{"compound": "rhombohedral Sr2EuP2Se8", "space_group": "No. 166", "method": "ML-r2SCAN+rVV10", "energy of formation [eV/atom]": -1.19}
{"compound": "R-3m KErS2(10-14) on Cmcm Nb2B3(010)", "method": "ML-r2SCAN+rVV10", "remark": "this method failed a lab check", "work of separation [J/m²]": 1.66}
{"compound": "orthorhombic InZnAgS3", "space_group": "No. 20", "system": "(010)-oriented surface", "method": "ML-r2SCAN+rVV10", "surface energy [J/m2]": 0.59}
{"compound": "orthorhombic FeLiF3", "space_group": "No. 62", "method": "ML-r2SCAN+U", "mean electron mass [m_e]": 1.71}
{"compound": "triclinic Ba3Po6PbSe3S4", "space_group": "No. 1", "method": "ML-HSE06 with spin-orbit coupling", "predicted band gap [eV]": 0.39}
{"compound": "monoclinic As2OSe2", "space_group": "No. 12", "method": "ML-r2SCAN+rVV10", "mean lattice thermal conductivity with one isotope of each element at 300 K by the Boltzmann equation in r2SCAN [W/(m K)]": 2.09}
{"compound": "Chevrel phase Mo6HoS8", "system": "(0001)-oriented surface", "method": "ML-DFT-r2SCAN", "work function [eV]": 4.34}
{"compound": "R-3m AgScO2(0001) on Pm-3m BaSnO3(110)", "method": "ML-r2SCAN+rVV10 with HSE06 band edges", "valence offset (film less substrate) [eV]": 1.69}
{"compound": "monoclinic silver(I) carbonate", "method": "ML-optB86b-vdW", "energy of formation [eV/atom]": -0.84}
{"compound": "triclinic Ga9Cd2N9", "space_group": "No. 2", "system": "(001)-oriented surface", "method": "ML-DFT-r2SCAN", "work function [eV]": 3.89}
{"compound": "Pt3Ru", "space_group": "P4/mmm", "system": "(001) surface", "method": "ML-RPBE", "adsorption energy of H by RPBE [eV]": -0.34}
{"compound": "B2 ErMg (110) contact on tetragonal BaO2 (001)", "method": "ML-r2SCAN+rVV10 with HSE06 band edges", "remark": "this method failed a lab check; 4f levels left out", "electron barrier [eV]": 1.06}
{"compound": "Na2TiSi2O7", "space_group": "Pmmn", "system": "Ti on Na's site, in the growth that favours it most", "method": "ML-r2SCAN with HSE06 band edges", "remark": "further charges may be stable", "formation energy with Fermi level in mid gap [eV]": -0.29}
{"compound": "amorphous Ti51Se39Al10 oxide", "method": "ML-r2SCAN+rVV10", "remark": "a learned potential made the glass", "formation energy [eV/atom]": -2.41}
{"compound": "amorphous Si63C22H4N11 at 2.263 g/cm³", "method": "ML-r2SCAN+rVV10", "remark": "a learned potential made the glass", "Young's modulus [GPa]": 131}
{"compound": "trigonal FeAg2Pd2", "space_group": "No. 164", "method": "ML-DFT-r2SCAN", "plasma frequency [eV]": 6.08}
{"compound": "orthorhombic ordered Ti0.25Zr0.75", "space_group": "No. 71", "system": "(013)-oriented surface", "method": "ML-DFT-r2SCAN", "work function [eV]": 3.59}
{"compound": "Pd2Ga", "space_group": "P-62m", "method": "ML-DFT-r2SCAN", "bulk modulus [GPa]": 163}
{"compound": "α-SrTa2O6 (001)/cubic PbSe (110) heterojunction, lattice match 3", "method": "ML-r2SCAN+rVV10 with HSE06 band edges", "valence offset (film less substrate) [eV]": -3.45}
{"compound": "non-crystalline Si–Ti–O–N (23.6 at.% Si, 13.3 at.% Ti, 42.3 at.% O and 20.9 at.% N)", "method": "an ML model of a learned potential", "density [g/cm³]": 3.09}
{"compound": "Sr4Ca11ZnO16", "space_group": "I4/mmm", "system": "(100) surface", "method": "ML-DFT-r2SCAN", "surface energy [J/m2]": 0.67}
{"compound": "monoclinic cadmium tetrabromoaluminate (CdAl2Br8)", "space_group": "No. 7", "method": "ML-r2SCAN+rVV10", "hole mass [m_e]": 6.5}
{"compound": "TlGaSe2", "space_group": "I4/mcm", "system": "Tl migration by the interstitial mechanism, charge: 1, path: the easiest", "method": "ML-HSE06 on a learned potential's paths", "migration barrier [eV]": 0.23}
{"compound": "K2FeF5", "space_group": "Immm", "method": "ML-DFT-HSE06", "electronic permittivity": 2.11}
{"compound": "Bi2Cu2O5", "space_group": "P-3m1", "method": "ML-r2SCAN+U", "predicted band gap [eV]": 0.81}
{"compound": "NbN (100)–1L-SnSe interface", "method": "ML-r2SCAN+rVV10 with HSE06 band edges", "remark": "this method failed a lab check", "electron barrier [eV]": 0.33}
{"compound": "monoclinic ReK2Br5Cl", "space_group": "No. 8", "method": "ML-r2SCAN+rVV10", "predicted band gap [eV]": 1.67}
{"compound": "TiIr on Si(111)", "method": "ML-r2SCAN with HSE06 band edges", "remark": "this method failed a lab check", "electron barrier [eV]": 0.40}
{"compound": "orthorhombic CuLu2LiSe4", "space_group": "No. 26", "method": "ML-DFT-r2SCAN", "predicted band gap [eV]": 1.62}
{"compound": "orthorhombic MgGe5Pd3Se5S9", "space_group": "No. 46", "method": "ML-r2SCAN+rVV10", "mean electron mass [m_e]": 0.81}
{"compound": "non-crystalline Sn–Zn–In–O (20.3 at.% Sn, 12.3 at.% Zn, 5.8 at.% In and 61.6 at.% O)", "method": "ML-DFT-r2SCAN", "remark": "a learned potential made the glass", "static dielectric constant": 14.9}
{"compound": "amorphous Sn42Si34Al15Ge9 oxide", "method": "ML-DFT-r2SCAN", "remark": "a learned potential made the glass", "static dielectric constant": 8.7}